crystal	space group	system	functional	remark	VBM depth below vacuum [eV]
BaTi3SiO9	No. 188	(11-22) surface	ML-DFT (r2SCAN)	-	6.64
K7Rb13Hg7Sb11IrAu5	No. 12	(110) surface	ML-r2SCAN+rVV10	-	2.64
HFeO2	No. 198	(110) surface	ML-DFT (r2SCAN)	-	6.40
Dion–Jacobson RbLaNb2O7	No. 123	(001) surface	ML-r2SCAN+rVV10	-	4.69
Ga2SiN3	Pmc21	(010) surface	ML-DFT (r2SCAN)	-	5.53
Mg2HgS3	No. 36	(110) surface	ML-r2SCAN+rVV10	-	6.61
Ba3In2(AsO4)4	No. 14	(010) surface	ML-DFT (r2SCAN)	-	6.55
cesium selenide	No. 225	(111) surface	ML-r2SCAN+rVV10	-	2.74
InAlSiS4	No. 23	(010) surface	ML-DFT (LDA)	-	6.17
aluminum monosulfide	No. 194	(0001) surface	ML-r2SCAN+rVV10	-	6.18
silver gallium selenide	No. 33	(010) surface	ML-r2SCAN+rVV10	-	5.90
SrRhAsO6	No. 6	(101) surface	ML-r2SCAN+U	-	6.15
V4ZnP2O16	No. 147	(20-21) surface	ML-DFT (r2SCAN)	-	8.55
Rb5DyO4	No. 61	(010) surface	ML-DFT (r2SCAN)	4f levels left out	2.12
stannite-type Cu2MnGeSe4	-	(001) surface	ML-DFT (r2SCAN)	-	5.06
NiV4(PO4)6	P-1	(011) surface	ML-r2SCAN+U+rVV10	-	7.38